an ML model of the study of a defect (r2SCAN, against HSE06's band edges) predicts that Nb-site Hf in ScNbO4 (No. 13) (remark: further charges may be stable) has an E_form (mid-gap Fermi level, growth conditions favoring the defect) of -0.30 eV.
ML-r2SCAN+rVV10 predicts that C19H15NO3S (P-1) has a bulk modulus K of 12.4 GPa.
ML-r2SCAN+rVV10 gives RbCl (110)/Sb2Se3 (101) (remark: this method failed a lab check) a work of separation (WoS) of 0.21 J m-2.
ML-r2SCAN+rVV10 predicts that amorphous Si91N9 at 2.543 g/cm³ (remark: a learned potential made the glass) has a Young's modulus of 132 GPa.
ML-HSE predicts that Sr2NiF6 (P-3) has an ion-clamped dielectric constant of 2.34.
ML-r²SCAN gives molybdenum containing dissolved sodium at 650 kelvin a ΔG_seg at grain boundaries of -1.14 eV.
ML-r²SCAN predicts that HfNi2Ge2 (Pmm2) has a free-carrier plasma frequency of 3.92 eV.
ML-r2SCAN+rVV10 gives amorphous Si56Al27Y17 oxynitride with 38% N (remark: a learned potential made the glass) a formation energy of -2.42 eV/atom.
ML-r²SCAN predicts that Nb3Pb on amorphous HfO2 (remark: a learned potential made the glass; this method failed a lab check) has an effective work function (EWF) of 4.01 eV.
ML-r²SCAN gives a (110)-oriented surface of Y8Pd24Al (No. 221) a work function of 3.96 eV.
ML-r2SCAN on a learned potential's paths predicts that V_Y migration in Y4N5 (No. 55) (path: the easiest) has a barrier height for migration of 1.96 eV.
ML-r2SCAN+D3 predicts that amorphous Ge17Si8Te60Se15 (remark: a learned potential made the glass) has a predicted E_gap (excl. tail states) of 1.09 eV.
ML-r2SCAN+D3 gives glassy GeSbS (atomic ratio Ge:Sb:S = 17:4:79) (remark: a learned potential made the glass) a predicted E_gap (excl. tail states) of 2.29 eV.
ML-r2SCAN+rVV10 gives a (110)-oriented surface of OsSbSe (No. 12) an ionisation energy of 4.83 eV.
ML-r2SCAN+rVV10 with HSE06 band edges gives Ga4GeO8 (001) covered by InGaSb2 (100) [zincblende (110)] a band offset VBM(film) − VBM(substrate) of 3.58 eV.
ML-HSE gives a (100)-oriented surface of CsAcTe4 (No. 125) (from the bulk band edges) an ionisation energy of 4.33 eV.